crystal; functional; valence band step from the substrate to the film [eV]
Fm-3m KCl(100) on P-3m1 HfS2(0001); ML-r2SCAN+rVV10 with HSE06 band edges; -0.41
MgGeAs2 (110) grown on CaIn2P2 (10-10); ML-r2SCAN+rVV10 with HSE06 band edges; -1.23